Estimated by a model fitted to DFT

formula  functional  remark  work of separation [J/m^2]
Fm-3m YH2(111) on F-43m CdTe(111)A  surrogate r2SCAN+rVV10  this method failed a lab check: work of separation  0.78
V$_{2}$MoO$_{8}$(010) on top of As$_{2}$Te$_{3}$(001)  surrogate r2SCAN+rVV10  -  0.65
HfN(100) on top of PdS(101)  surrogate r2SCAN+rVV10  this method failed a lab check: work of separation  2.15
NdPt$_{2}$(110) on top of V$_{2}$GaC(0001)  surrogate r2SCAN+rVV10  -  4.09
P6/mmm YbSi2(11-21) on Cmcm YGe(111)  surrogate r2SCAN+rVV10  -  2.18
NiMnSb(111) on top of K$_{2}$PdCl$_{4}$(201)  surrogate r2SCAN+rVV10  this method failed a lab check: work of separation  1.23
Nb$_{2}$C(100) on top of CoGe$_{2}$(111)  surrogate r2SCAN+rVV10  -  3.02
Nb$_{3}$Te(100) on top of Hf$_{3}$Ge$_{2}$(100)  surrogate r2SCAN+rVV10  -  3.96
Fd-3m LaNi2(111) on I-42m Cu2CdSnTe4(001)  surrogate r2SCAN+rVV10  this method failed a lab check: work of separation  2.09
Pm-3n V3Sb(100) on P63/mmc Mg(0001)  surrogate r2SCAN+rVV10  -  1.79
SrHfO$_{3}$(001) on top of ZnCr$_{2}$O$_{4}$(110)  surrogate r2SCAN+rVV10  -  3.04
monoclinic MoO$_{2}$(010) on top of Ca$_{3}$Ti$_{2}$O$_{7}$(110)  surrogate r2SCAN+rVV10  this method failed a lab check: work of separation  0.9
Im-3m Mo(111) on P63/mmc Hf(10-10)  surrogate r2SCAN+rVV10  -  4.46
WN(10-10) on top of Ca$_{2}$ZnN$_{2}$(001)  surrogate r2SCAN+rVV10  this method failed a lab check: work of separation  0.96
Mo$_{3}$Ga(111) on top of NiMnSb(111)  surrogate r2SCAN+rVV10  -  4.29
film of Hf(0001) on TiAl-terminated antiperovskite-type Ti$_{3}$AlC(111)  surrogate r2SCAN+rVV10  this method has passed no lab check, and failed one on pairs that react  3.88
Ru$_{7}$B$_{3}$(10-10) on top of CaPtO$_{3}$(010)  surrogate r2SCAN+rVV10  this method failed a lab check: work of separation  2.7
LaH$_{2}$(111) on top of Sc$_{2}$O$_{2}$S(0001)  surrogate r2SCAN+rVV10  this method failed a lab check: work of separation  0.9
TaGe$_{2}$(0001) on top of KSmS$_{2}$(0001)  surrogate r2SCAN+rVV10  this method failed a lab check: work of separation  0.29
β-W(100) on top of Nb$_{2}$Se(001)  surrogate r2SCAN+rVV10  -  2.84
ZrIr$_{3}$(111) on top of Li$_{3}$Sb(111)  surrogate r2SCAN+rVV10  this method failed a lab check: work of separation  1.79
Mo(100) on top of RbN$_{3}$(101)  surrogate r2SCAN+rVV10  this method failed a lab check: work of separation  0.74
Pnma Ni2Ge(100) on Pbcn V2C(110)  surrogate r2SCAN+rVV10  -  4.55
P41212 SiO2(100) on F-43m CuBr(110)  surrogate r2SCAN+rVV10  -  1.23
film of Pb(111) on C49-type HfSi$_{2}$(111)  surrogate r2SCAN+rVV10  this method has passed no lab check, and failed one on pairs that react  1.19
Pb(111) on LiCl(001) (rock salt structure)  surrogate r2SCAN+rVV10  this method failed a lab check: a work of adhesion's change between two substrates  0.27
Pnma MoGe2(100) on Pm-3n Mo3Si(100)  surrogate r2SCAN+rVV10  -  3.74
Zr$_{3}$Te(110) on top of Mo$_{3}$Ga(110)  surrogate r2SCAN+rVV10  -  4.73
film of Na(110) on C40-type NbSi$_{2}$(0001)  surrogate r2SCAN+rVV10  this method has passed no lab check, and failed one on pairs that react  1.2
C2/m NbAs2(20-1) on Fm-3m Tl2PtCl6(100)  surrogate r2SCAN+rVV10  this method failed a lab check: work of separation  0.45
Fm-3m Co2FeAl(111) on Pm-3m PrMg(111)  surrogate r2SCAN+rVV10  -  3.22
NbRu(101) on top of Pt(100)  surrogate r2SCAN+rVV10  -  5.46